# ML estimates for known or invented materials

an ML model of a dielectric-dependent hybrid+SOC predicts that the interface of PbZrO₃ with PbZr₀.₇₅Sn₀.₂₅O₃ on a (001) LaYO₃ substrate (remark: this method failed a lab check) has an E_v(PbZrO₃) - E_v(PbZr₀.₇₅Sn₀.₂₅O₃) of 0.1 eV.